non-crystalline Ag–Se–S (3 at.% Ag, 4 at.% Se and 93 at.% S); ML-r²SCAN+rVV10 (remark: a learned potential made the glass); energy of formation 0.1 eV atom⁻¹
Bi3O2S3 (space group I4/mmm), interstitial Be; an ML model of the study of a defect (r²SCAN+rVV10, against HSE06's band edges) (remark: further charges may be stable); defect formation energy at mid-gap under the most favorable growth conditions 1.6 eV
non-crystalline boron silicon potassium oxide (Si/(B+Si+K) = 0.13, K/(B+Si+K) = 0.06); ML-r²SCAN+rVV10 (remark: a learned potential made the glass); energy of formation -2.6 eV atom⁻¹
CoCr₂O₄(111)/ThCl₄(101); ML-r²SCAN+rVV10 (remark: this method failed a lab check); work of separation 0.9 J/m^2
cubic Cd₃BeSe₄ (space group P4̄3m); ML-r²SCAN+rVV10; hole mass 0.8 m0
YGa–AlGaAs₂(110) interface; ML-r²SCAN with HSE06 band edges (remark: this method failed a lab check); barrier height Φ_Bn 0.7 eV
hexagonal Ti₃B₂As (space group P6₃/mmc); ML-r2SCAN; formation energy -0.9 eV atom⁻¹
cubic rubidium hexachloroplatinate (space group Fm3̄m), Hᵢ center; ML-r²SCAN+rVV10 with HSE06 band edges (remark: further charges may be stable); (+/0) level relative to the valence band maximum 1.7 eV
CdZnS2 (space group P-4m2), Pb on Cd's site; an ML model of the study of a defect (r²SCAN, against HSE06's band edges) (remark: further charges may be stable); defect formation energy at mid-gap under the most favorable growth conditions 1.0 eV
B₀.₆P₀.₄O₁.₉/GaN; ML-r²SCAN with hybrid band edges (remark: a learned potential made the glass; this method failed a lab check); conduction-band edge of B₀.₆P₀.₄O₁.₉ above that of GaN 4.8 eV
P4/nmm ThOTe(001) on Cmc21 Zn2PN3(100); ML-r²SCAN+rVV10 with HSE06 band edges; valence-band edge of ThOTe above that of Zn₂PN₃ 0.2 eV
SnS (space group Pnma), S migration by the vacancy mechanism, charge: -2, path: the easiest; ML-HSE06 on a learned potential's paths; E_mig 0.6 eV
rhombohedral GaNb₄S₈ (space group R3m), Nb_Ga + Ga_Nb antisite pair, charge: 0; ML-r²SCAN+rVV10; swap energy ΔE_swap for two nearby atoms 2.0 eV
non-crystalline YPON (36 at.% Y, 4.9 at.% P, 44.9 at.% O and 14.2 at.% N); ML-r²SCAN+rVV10 (remark: a learned potential made the glass); Young's modulus 107 GPa
HfTiO4 (space group P-421m), (101) surface, from the bulk band edges; ML-HSE06; ionization energy 8.1 eV
Zr₀.₈Ga₀.₂O₁.₆₃N₀.₁₈/Ga₂AsSb; ML-r²SCAN with hybrid band edges (remark: a learned potential made the glass; this method failed a lab check); conduction-band edge of Zr₀.₈Ga₀.₂O₁.₆₃N₀.₁₈ above that of Ga₂AsSb 1.8 eV
orthorhombic Sn₁₅Ir₃Ru₂O₄₀ (space group Immm); ML-r2SCAN; average linear thermal expansion coefficient at 300 K 4 10⁻⁶/K
BaS(100)/TiO₂(110) [P4₂/mnm]; ML-r²SCAN+rVV10 (remark: this method failed a lab check); work of separation 0.5 J/m^2
orthorhombic ordered Hg₀.₅Mg₀.₅Se (space group Pna2₁), Hg(Se) center; ML-r²SCAN with HSE06 band edges (remark: further charges may be stable); (+/0) level relative to the valence band maximum 1.5 eV
orthorhombic As₂Ni₃S₄ (space group Fmmm); ML-HSE06; formation energy -0.4 eV atom⁻¹
orthorhombic La₃Fe₃Pd (space group Cmcm); ML-r2SCAN; formation energy -0.1 eV atom⁻¹
monoclinic Sc₂Si₂IrO₉ (space group P2₁/c); ML-r2SCAN; hole mass 8 m0
orthorhombic Nb₆AuBi (space group Pmma); ML-PBEsol; modulus of rigidity (G) 38 GPa
non-crystalline AlLuTiON (39.23 at.% Al, 3.97 at.% Lu, 0.88 at.% Ti, 34.67 at.% O and 21.25 at.% N); ML-r²SCAN with HSE06's shift (remark: a learned potential made the glass; this method failed a lab check); predicted Tauc bandgap E_g 4.1 eV